Rough figures, taken from calculations and perturbed at random.

If approximate r2SCAN+rVV10 with HSE06 band edges is used for monolayer MoxW1−xS2 (x = 0.25) stacked on monolayer MoSeS (remark: this method failed a lab check: barrier for holes), the resulting VBO (bottom layer relative to the top layer) is about -0.91 eV.
If approximate r2SCAN+rVV10 with HSE06 band edges is used for the Ag2BaGeS4(001) [I-42m]/Xe(100) [Fm-3m] heterojunction, the resulting VBO (film relative to the substrate) is about 2.2 eV.
The value we adopt for the approximate DFT (r2SCAN) (2-/4-) defect level above the top of the valence band of the O_{i}-Ge_{Zr} complex in m-ZrO2 is 3.9 eV.
Applied to V_{Cu}-mediated Nb_{Cu} diffusion in fcc Cu, approximate DFT (r2SCAN) gives the maximum E_saddle among steps that move the dopant as 0.2 eV.
Checked the approximate r2SCAN (Ansatz, on a learned potential's structure, grain ang: 16, mesh ang: 40, relaxed ang: 11) segregation energy per defect for the O-segregated Σ5(310) boundary in W (interstitial position 1) and got -3.57 eV.
Note that the approximate r2SCAN (Ansatz, on VASP's structure, k points: 3) segregation energy E_seg from the bulk for As for Si in plane 2 (site 7, with 2 Ti and 4 Si as neighbours) at a contact of amorphous Ti0.50Si0.50 on Si, wide sample 1 is -0.50 eV.
In the case of Fm-3m LaP(100) on Fm-3m HfO2(111), the VBO (film relative to the substrate) from approximate r2SCAN+rVV10 with HSE06 band edges is about 3.12 eV.
In approximate r2SCAN+rVV10, the work of adhesion W_adh for rigid separation associated with monolayer MoS2 on Rh(110) is 1.30 J/m².
For a system consisting of interstitial bromine (Br_{i}) diffusion in zircon-type HfSiO4 (charge state -1) (remark: In r2SCAN a form with the displaced host atom further from the guest, or the host further rearranged, lies up to 1.1 eV below the lowest compact form), the approximate DFT (r2SCAN) upper limit on E_mig for 3D diffusion is about 1.5 eV.
Note that the approximate hybrid DFT (HSE06) complex binding energy (neutral defects, > 0 is attractive) for the V_{Y}-Al_{Y} complex in cubic Y2O3 (Ia-3, #206) (remark: the host may rearrange around Al_Y–v_Y(0)) is 1.5 eV.
For reference, the approximate hybrid DFT (HSE06) segregation energy E_seg from the Si0.5Ge0.5 interior for an interstitial H atom at the Si0.5Ge0.5-on-Ge(001) interface (incorporated dose: 1.55x10^14 at/cm2) (remark: the alloy is an ordered stand-in) is 0.00 eV.
If approximate DFT (r2SCAN) is used for interstitial cobalt (Co_{i}) diffusion in rocksalt MgO (charge state +1, unpaired electrons: 2), the resulting ΔEm for 3D migration is about 0.20 eV.
System: interstitial helium (He_{i}) diffusion in fcc Ni; functional: approximate DFT (r2SCAN); ΔEm for 3D migration: about 0.12 eV.
